Learned estimates of DFT results (not simulated directly):

formula; space group; system; theory; migration barrier [eV]
Sn3SbAs2; Fmm2; Sn migration by the interstitial mechanism, path: the easiest; ML-r2SCAN on a learned potential's paths; 0.27